amorphous Si94B3Ba3 oxide; ML-r²SCAN+rVV10 (remark: a learned potential made the glass); density: 2.32 g/cm³
C17H10Br2O4S in P-1; ML-r²SCAN+rVV10; hole mass: 7.8 m_e
amorphous 72.6SiO2-14.6Ta2O5-9.6Al2O3-3.2La2O3 (mol%); an ML model of a learned potential; density: 3.59 g/cm³
BiGa3Sb4 in P-43m, (100) surface; an ML model of the study of adsorption in HSE06 (starting from r²SCAN+rVV10's structures); adsorption energy of O by HSE06: 0.80 eV
orthorhombic NpRa2N3 in Cmme, #67; ML-DFT (r2SCAN); hole mass: 1.20 m_e
rhombohedral Al2Mo5C3(01-12) slab in R-3m, #166; ML-DFT (r2SCAN); adsorption energy of O by r2SCAN: -1.62 eV
triclinic ZrHf2Si2 in P-1, #2; ML-DFT (r2SCAN); bulk modulus: 149 GPa
monoclinic Cr2MgO7 in P2/m, #10; ML-DFT (r2SCAN); electronic permittivity: 3.18
Cu3Au(111) on SiC(110) (zinc blende structure); ML-r²SCAN+rVV10 with HSE06 band edges; electron barrier: 0.64 eV
Al(SeO4)F in C2/c, at 300 K; ML-r²SCAN+U; isotopically pure lattice thermal conductivity: 6.8 W/(m K)
monoclinic PdCoZr4As2 in P21, #4; ML-DFT (r2SCAN); shear modulus: 65 GPa
amorphous Dy0.9Hf0.1O1.55/WS2 monolayer heterojunction; ML-r²SCAN with hybrid band edges (remark: a learned potential made the glass; this method failed a lab check; 4f levels left out); electron barrier: 2.97 eV
monoclinic La6Au2H4As5(100) slab in P21/c, #14; ML-RPBE; adsorption energy of N by RPBE: -0.12 eV
orthorhombic MgLiF3 in Pnma, #62; ML-DFT (r2SCAN); electronic permittivity by r2SCAN: 1.97
CaAgAs (0001)/CaGe2O5 (100) interface; ML-r²SCAN+rVV10 with HSE06 band edges; valence offset (film less substrate): 4.40 eV
crystalline Mo3Lu on amorphous ZrO2; ML-DFT (r2SCAN) (remark: a learned potential made the glass); unrelaxed work of separation: 3.84 J/m²
rhombohedral Au7La2(01-18) slab in R-3m, #166; ML-DFT (r2SCAN); surface energy: 0.88 J/m2
AgSn2(AsO4)3 in R-3c; ML-DFT (r2SCAN); formation energy: -1.39 eV/atom
monoclinic Sr2Ge2S5 in P21/c, #14, T/K = 300; ML-r²SCAN+rVV10; isotopically pure lattice thermal conductivity: 1.60 W/(m K)
film of Sn (100) on ZrO2-terminated BaZrO3 (001) (cubic perovskite structure); ML-r²SCAN+rVV10 with HSE06 band edges; electron barrier: 1.46 eV
film of Au (111) on CaWO4 (112) (scheelite structure); ML-r²SCAN+rVV10 with HSE06 band edges; electron barrier: 2.11 eV
monoclinic Ga7CeSb8Se32 in Cc, #9; ML-DFT (r2SCAN); electronic permittivity by r2SCAN: 8.5
cubic Hg2Mg2OF6 in Fd-3m, #227; ML-r²SCAN, without spin-orbit coupling, over all directions; electron effective mass: 0.45 m_e
triclinic Al2TeS2 in P-1, #2; ML-r²SCAN+rVV10; shear modulus: 16.9 GPa